In4SnBi in Pmma by ML-r2SCAN, quasi-harmonic to first order -> r2SCAN-calculated average linear thermal expansivity at T = 300 K 21.5 ppm/°C
Al(N3)3(120) slab in I-4 by ML-r²SCAN -> valence band maximum below the vacuum level 6.91 eV
TiF8Ni4 in I4/mmm by ML-r²SCAN -> plasma frequency ωp 1.14 eV
junction between In0.1875Al0.1875Ga0.625P and aluminum phosphide on a (001) GaSb substrate by ML-HSE06 with spin–orbit coupling (remark: this method failed a lab check) -> band offset VBM(In0.1875Al0.1875Ga0.625P) − VBM(AlP) 0.35 eV
amorphous SiO2/HfO2 with an oxide layer of 75% Sr and 25% Pm by ML-r²SCAN (remark: a learned potential made the glass; this method failed a lab check; the HfO2 is largely crystalline) -> gate threshold voltage shift -1.038 V
amorphous SiO2/HfO2 with an oxide layer of 75% Mo and 25% B by ML-r²SCAN (remark: a learned potential made the glass; this method failed a lab check; the HfO2 is largely crystalline) -> gate threshold voltage shift -0.229 V
Bi2Si2O5(SiO3)2 in P222_1 by ML-r²SCAN (remark: without LO-TO splitting) -> highest optical phonon frequency at Γ 1164 cm⁻¹
Y6ZrO12 in R-3 by ML-r²SCAN -> shear modulus of elasticity 66 GPa
Ni2TiO4 in P4_322, Ni_i migration, ion charge: 2, path: the easiest by ML-HSE06 on a learned potential's paths -> activation energy for migration 0.59 eV
Na3TaSe4 in Pnma by ML-HSE -> optical dielectric constant 4.40
Co74Zr14Si12 amorphous alloy by ML-r²SCAN (remark: a learned potential made the glass) -> mass per unit volume 7.97 g/cc
potassium antimonide (10-11) grown on Ba2ZnN2 (101) by ML-r2SCAN+rVV10 with HSE06 band edges -> band offset VBM(K3Sb) − VBM(Ba2ZnN2) 0.32 eV
Hf6RhSe2(20-21) slab in P-62m by ML-RPBE -> energy of oxygen adsorption with the revised Perdew–Burke–Ernzerhof (RPBE) functional -3.26 eV
ordered BeGeAs0.5P1.5 in C2, C at the P position by ML-HSE (remark: further charges may be stable) -> acceptor ionization energy (0/-1) 0.04 eV
SrCa4Zn in R-3m by ML-r²SCAN -> plasma frequency ωp 2.81 eV
CaV5Cl4O7 in C2/m by ML-r²SCAN -> directionally averaged lattice thermal conductivity κl at 300 K for a monoisotopic composition (Peierls–Boltzmann equation, r2SCAN) 5.2 W m-1 K-1
cobalt disilicide (110)/single-layer platinum ditelluride contact by ML-r2SCAN+rVV10 with HSE06 band edges (remark: this method failed a lab check) -> n-type Schottky barrier height 0.89 eV
SnZr6Sb4 in Cmcm by ML-r²SCAN -> B0 106 GPa
Ca4P6O19 in P-1, Mg at the Ca position by ML-HSE (remark: further charges may be stable) -> acceptor ionization energy (0/-1) 6.06 eV
γ-TaON by ML-HSE06, on the structure from r2SCAN -> ion-clamped dielectric constant from the HSE06 hybrid functional 6.01
Pnna GeAsSe(001) on P-3m1 Ge2Sb2Te5(0001) by ML-r2SCAN+rVV10 (remark: this method failed a lab check) -> ideal work of separation (W_sep) 0.26 J/m²
Cr2Hf3C6 in I4/mmm, (107) surface by ML-r²SCAN -> work function Φ 4.02 eV
a-Si0.5Ta0.46Y0.04O1.607N0.402 by ML-r2SCAN+rVV10 (remark: a learned potential made the glass) -> elastic modulus 96 GPa
ordered Mg0.25Zn0.75O in Cm, N at the O position by ML-r2SCAN with HSE06 band edges (remark: further charges may be stable) -> acceptor ionization energy (0/-1) 1.80 eV
La5GaSiS3(301) slab in Cm by ML-r²SCAN -> surface energy 0.71 J/m²
Ga2AsS(210) slab in P4/mmm by an ML model of the study of adsorption in HSE06 (starting from r2SCAN's structures) -> Ead of O using HSE06 0.64 eV
crystalline Ta3MgC4 in contact with a-ZrO2, with 4.5 O/nm² at the interface by ML-r²SCAN (remark: a learned potential made the glass) -> work of separation with slabs frozen at the interface geometry 3.59 J/m²
junction between InxGa1−xAs (x = 0.625) and GaAs1−xSbx (x = 0.9375) on a (001) GaAs substrate by ML-HSE06 with spin–orbit coupling (remark: this method failed a lab check) -> band offset CBM(GaAs0.0625Sb0.9375) − CBM(In0.625Ga0.375As) 0.64 eV
CsCoPdF5 in Imma by ML-r²SCAN -> effective mass of holes 1.62 m_e
a-(In2O3)0.626(ZnO)0.244(GeO2)0.13 by ML-r2SCAN+rVV10 (remark: a learned potential made the glass) -> elastic modulus 105 GPa
junction between ZnxMg1−xTe (x = 0.5625) and In0.1875Al0.3125Ga0.5As0.125Sb0.875 on a (001) GaSb substrate by ML-HSE06 with spin–orbit coupling (remark: this method failed a lab check) -> band offset CBM(In0.1875Al0.3125Ga0.5As0.125Sb0.875) − CBM(Zn0.5625Mg0.4375Te) -0.58 eV
monolayer SnS on ZrSiTe by ML-r2SCAN+rVV10 with HSE06 band edges (remark: this method failed a lab check) -> n-type Schottky barrier height 1.72 eV